# ML estimates for real and hypothetical materials

According to ML-r2SCAN+U, scandium manganese vanadium oxide (Sc2MnVO6) [R3, #146] has an energy offset ΔE to the next same-spin valence band of 0.064 eV.

According to ML-r2SCAN meta-GGA, barium nickel magnesium fluoride (Ba2Ni3MgF14) [P-1, #2] has an energy offset ΔE to the next same-spin valence band of 0.019 eV.

According to ML-r2SCAN+rVV10, NpAuI3Br3 [I-4, #82] has an energy offset ΔE to the next same-spin valence band of 0.018 eV.

According to ML-r2SCAN meta-GGA, EuYSi4N7 [P6_3mc, #186] has an energy offset ΔE to the next same-spin valence band of 0.000 eV.

At the ML-r2SCAN+U level, V2GaCuPb2O8 [P-1] shows an energy offset ΔE to the next same-spin valence band of 0.093 eV.

At the ML-r2SCAN+rVV10 level, Cs2PuI4Cl2 [C2/m] shows an energy offset ΔE to the next same-spin valence band of 0.114 eV.

At the ML-r2SCAN+U level, calcium yttrium molybdenum oxide (CaYMo2O6) [P2_1/c, #14] shows an energy offset ΔE to the next same-spin valence band of 0.005 eV.

At the ML-r2SCAN+U level, manganese tin sulfide (Mn5SnS8) [P1, #1] shows an energy offset ΔE to the next same-spin valence band of 0.159 eV.

According to ML-r2SCAN+U, Fe3As4O6F6 [R3m, #160] has an energy offset ΔE to the next same-spin valence band of 0.011 eV.

At the ML-r2SCAN meta-GGA level, Na2Ag2NpS4 [I-42d] shows an energy offset ΔE to the next same-spin valence band of 0.110 eV.

According to ML-r2SCAN meta-GGA, Ba2CuTaO6 [C2/m] has an energy offset ΔE to the next same-spin valence band of 0.033 eV.

According to ML-r2SCAN+rVV10, sodium neptunium bromide (NaNpBr6) [C2/m, #12] has an energy offset ΔE to the next same-spin valence band of 0.103 eV.

At the ML-r2SCAN+U level, MnTiGeO5 [P2_1/c, #14] shows an energy offset ΔE to the next same-spin valence band of 0.003 eV.

At the ML-r2SCAN+U level, gadolinium iron oxide (Gd3Fe5O12) [Ia-3d, #230] shows an energy offset ΔE to the next same-spin valence band of 0.002 eV.

At the ML-r2SCAN+rVV10 level, C6H14Cl2FeSi2O4 [P2_1, #4] shows an energy offset ΔE to the next same-spin valence band of 0.010 eV.

At the ML-r2SCAN+U level, Ba2BiCoO5 [Pna21] shows an energy offset ΔE to the next same-spin valence band of 0.000 eV.